Estimates for ideal, clean interfaces

{"compound": "cubic YPt3(100)/orthorhombic aluminum tantalate (010)", "method": "ML-r2SCAN+rVV10", "remark": "this method failed a lab check: work of separation", "work of separation per unit area [J m⁻²]": 1.5}
{"compound": "hexagonal Pt2Ge(10-11)/cubic MgAg(100)", "method": "ML-r2SCAN+rVV10", "work of separation per unit area [J m⁻²]": 3.5}
{"compound": "cubic palladium(100)/orthorhombic SrSn(111)", "method": "ML-r2SCAN+rVV10", "work of separation per unit area [J m⁻²]": 2.8}
{"compound": "tetragonal ditungsten boride (101)/cubic iridium(110)", "method": "ML-r2SCAN+rVV10", "work of separation per unit area [J m⁻²]": 7.3}
{"compound": "Pnnm CuSe2(101) on F-43m GaSb(110)", "method": "ML-r2SCAN+rVV10", "remark": "this method failed a lab check: work of separation", "work of separation per unit area [J m⁻²]": 0.7}
{"compound": "tetragonal lanthanum oxytelluride (103)/cubic indium phosphide (110)", "method": "ML-r2SCAN+rVV10", "work of separation per unit area [J m⁻²]": 0.6}
{"compound": "hexagonal tungsten carbide (10-11)/orthorhombic lead chloride (101)", "method": "ML-r2SCAN+rVV10", "remark": "this method failed a lab check: work of separation", "work of separation per unit area [J m⁻²]": 1.5}
{"compound": "hexagonal vanadium aluminum carbide (0001)/monoclinic CaGa4O7(110)", "method": "ML-r2SCAN+rVV10", "remark": "this method failed a lab check: work of separation", "work of separation per unit area [J m⁻²]": 3}